Surrogate-model predictions

Compound; Space group; System; Method; Result
monoclinic ZrO2; P21/c, no. 14; Zn-In pair (ZnZr–InZr); surrogate hybrid DFT (HSE06); Eb for In_Zr^{+1} + Zn_Zr^{+1} → (In_Zr–Zn_Zr)^{+2} (positive means attraction) 0.63 eV
zinc-blende GaAs; -; Cl-Cl pair (Cl_i–Cl_As); ML-hybrid DFT (HSE06); Eb for Cl_As^{0} + Cl_i^{-1} → (Cl_As–Cl_i)^{-1} (positive means attraction) 1.04 eV
baddeleyite-type HfO2; -; Nb-Ag pair (NbHf–AgHf); estimated hybrid DFT (HSE06); Eb for Ag_Hf^{0} + Nb_Hf^{+1} → (Ag_Hf–Nb_Hf)^{+1} (positive means attraction) 0.23 eV
beta-Si3N4; P63/m; Cd on Si's site next to interstitial H; estimated hybrid DFT (HSE06); Eb for Cd_Si^{-1} + H_i^{+1} → (Cd_Si–H_i)^{0} (positive means attraction) 1.35 eV
4H-SiC; P63mc, no. 186; Pd-Ge pair (PdC–GeSi); estimated hybrid DFT (HSE06); Eb for p-type limit, EF = Ev (positive means attraction) 0.17 eV
wurtzite GaN; P63mc, no. 186; Ti-Ge pair (TiGa–GeGa); surrogate hybrid DFT (HSE06); Eb for Ge_Ga^{+1} + Ti_Ga^{+1} → (Ge_Ga–Ti_Ga)^{+2} (positive means attraction) -0.44 eV
diamond cubic Si; -; As-Ag pair (AsSi–AgSi); estimated hybrid DFT (HSE06); Eb for Ag_Si^{-1} + As_Si^{+1} → (Ag_Si–As_Si)^{0} (positive means attraction) 1.06 eV